Machine-learning estimates, not calculations

Within ML-estimated r2SCAN+rVV10, Pm-3m Mg3NF3(100) on P63/mmc WSe2(0001) is found to have a work of separation of 0.45 J/m².

Within ML-estimated r2SCAN+rVV10, a Ti2N(210)/Ge(110) stack (remark: this method failed a lab check: work of separation) is found to have a work of separation of 2.94 J/m².

Within ML-estimated r2SCAN+rVV10, Zn(0001) on Ti-ended Ti3SiC2(0001) (312 MAX structure) (remark: this method has passed no lab check, and failed one on pairs that react) is found to have a work of separation of 3.41 J/m².

Within ML-estimated r2SCAN+rVV10, a HfIr3(100)/Ni3P(110) stack is found to have a work of separation of 3.99 J/m².

Within ML-estimated r2SCAN+rVV10, a ThGe(100)/TmMg(100) stack is found to have a work of separation of 2.16 J/m².

a Mo3B2(110)/Zr(0001) stack was studied in ML-estimated r2SCAN+rVV10, where its work of separation equals 5.86 J/m².

Within ML-estimated r2SCAN+rVV10, a V3B4(001)/LaRh(010) stack is found to have a work of separation of 2.84 J/m².

I4/mcm Hf2Si(101) on I41/amd Mo2N(001) was studied in ML-estimated r2SCAN+rVV10, where its work of separation equals 3.58 J/m².

Within ML-estimated r2SCAN+rVV10, Pm-3m ThRh3(110) on Pnma YScO3(001) (remark: this method failed a lab check: work of separation) is found to have a work of separation of 2.22 J/m².

Within ML-estimated r2SCAN+rVV10, R-3m LiRhO2(0001) on Pn-3m Cu2O(111) is found to have a work of separation of 0.99 J/m².

Within ML-estimated r2SCAN+rVV10, a CaAg(111)/AlInAs2(100) [zincblende (110)] stack (remark: this method failed a lab check: work of separation) is found to have a work of separation of 1.29 J/m².

Within ML-estimated r2SCAN+rVV10, an Ag2SeO4(001)/AlGaN2(010) [wurtzite (10-10)] stack is found to have a work of separation of 1.7 J/m².

Within ML-estimated r2SCAN+rVV10, a NbGe2(0001)/ThRh3(111) stack is found to have a work of separation of 3.81 J/m².

Within ML-estimated r2SCAN+rVV10, a Th(111)/Pt3Si(110) stack is found to have a work of separation of 4.1 J/m².

Within ML-estimated r2SCAN+rVV10, a NdTe(100)/Ag2SiO3(001) stack (remark: this method failed a lab check: work of separation) is found to have a work of separation of 1.87 J/m².

Within ML-estimated r2SCAN+rVV10, Fd-3m YRh2(110) on P63/mmc Ru(0001) is found to have a work of separation of 3.91 J/m².

Within ML-estimated r2SCAN+rVV10, a NiSb(10-10)/monoclinic HfZrO4(10-2) [ferroelectric hafnia (210)] stack (remark: this method failed a lab check: work of separation) is found to have a work of separation of 0.61 J/m².

a PrPt2(100)/Ba2OTe(001) stack was studied in ML-estimated r2SCAN+rVV10 (remark: this method failed a lab check: work of separation), where its work of separation equals 0.96 J/m².

an AuSn(10-10)/Ni(100) stack was studied in ML-estimated r2SCAN+rVV10, where its work of separation equals 2.73 J/m².

Fddd TiGe2(111) on P-62m SrAs(10-10) was studied in ML-estimated r2SCAN+rVV10 (remark: this method failed a lab check: work of separation), where its work of separation equals 1.48 J/m².

Pm-3m TiRu(100) on P63/mmc AuSn(10-10) was studied in ML-estimated r2SCAN+rVV10, where its work of separation equals 3.06 J/m².

Within ML-estimated r2SCAN+rVV10, P63/mmc NiSb(10-10) on P213 PdGa(100) is found to have a work of separation of 1.64 J/m².

Within ML-estimated r2SCAN+rVV10, a Nb3Pt(111)/KYS2(0001) stack (remark: this method failed a lab check: work of separation) is found to have a work of separation of 0.45 J/m².

a Zn(0001)/Nb6C5(11-1) stack was studied in ML-estimated r2SCAN+rVV10, where its work of separation equals 2.73 J/m².

a TiAl3(112)/TiRu(110) stack was studied in ML-estimated r2SCAN+rVV10, where its work of separation equals 4.32 J/m².

Within ML-estimated r2SCAN+rVV10, a TlErS2(0001)/cubic ZnS(111)A stack is found to have a work of separation of 0.3 J/m².

Within ML-estimated r2SCAN+rVV10, a TaB2(10-11)/RbLaS2(10-14) stack (remark: this method failed a lab check: work of separation) is found to have a work of separation of 0.97 J/m².

Within ML-estimated r2SCAN+rVV10, a hexagonal Co(10-10)/CaSe(100) stack (remark: this method failed a lab check: work of separation) is found to have a work of separation of 1.59 J/m².

a CuRhO2(10-14)/CuInO2(01-12) stack was studied in ML-estimated r2SCAN+rVV10, where its work of separation equals 1.21 J/m².

P6/mmm YCo5(0001) on Im-3m Mo(111) was studied in ML-estimated r2SCAN+rVV10, where its work of separation equals 4.61 J/m².

Within ML-estimated r2SCAN+rVV10, the Ru(0001)–Y2Si2O7(110) (thortveitite type) interface (remark: this method failed a lab check: a work of adhesion's change between two substrates) is found to have a work of separation of 1.08 J/m².

Within ML-estimated r2SCAN+rVV10, P63/mcm Zr5Al3C(10-10) on Pa-3 RuS2(100) (remark: this method failed a lab check: work of separation) is found to have a work of separation of 2.97 J/m².